Surrogate-model predictions

With ML-HSE06, we obtain for Co migration by the interstitial mechanism in LiTaO3 [R3c] (rhombohedral, charge +3) a migration barrier of 2.26 eV. With ML-estimated HSE06, we obtain for diffusion of interstitial manganese in orthorhombic disilicon dinitride oxide (3+ charge state) a migration barrier of 0.57 eV. Calculations on diffusion of interstitial yttrium in bulk 2H-tungsten disulphide (3+ charge state) with ML-r2SCAN yield a migration barrier of 1.56 eV. With ML-predicted HSE06, we obtain for diffusion of interstitial silver in rhombohedral lanthanum aluminum oxide (neutral charge state) a migration barrier of 1.15 eV. Calculations on Mo migration by the interstitial mechanism in Al2O3 [C2/m] (θ-phase, charge +4) with ML-r2SCAN yield a migration barrier of 1.67 eV. With ML-HSE06, we obtain for diffusion of interstitial hydrogen in zinc-blende boron monoarsenide (1+ charge state) a migration barrier of 0.65 eV. Calculations on Ti migration by the interstitial mechanism in SiC [P63mc] (4H, charge 0) with ML-predicted r2SCAN yield a migration barrier of 2.99 eV. With estimated r2SCAN, we obtain for diffusion of the Sn_Ge-V_Ge complex in Ge (germanium) (1+ charge state) a migration barrier of 1.19 eV. Calculations on diffusion of interstitial silver in tetragonal zirconium oxide (2+ charge state) with ML-predicted r2SCAN yield a migration barrier of 1.82 eV. Calculations on diffusion of interstitial beryllium in hexagonal lanthanum(III) oxide (neutral charge state) with ML-estimated r2SCAN yield a migration barrier of 1.12 eV. With ML-estimated HSE06, we obtain for diffusion of the C_Te-V_Te complex in CdTe (cadmium(II) telluride) (neutral charge state) a migration barrier of 1.73 eV. With ML-r2SCAN, we obtain for W migration by the interstitial mechanism in ZnTe [F-43m] (zinc-blende, charge 0) a migration barrier of 1.07 eV. With ML-estimated HSE06, we obtain for diffusion of interstitial gallium in wurtzite beryllia (1+ charge state) a migration barrier of 0.79 eV.